Within ML-r²SCAN with HSE06 band edges, Sn vacancy in Sn3N4 (space group P63/m) (remark: further charges may be stable) is found to have an E(0/-) - E_VBM of 1.72 eV.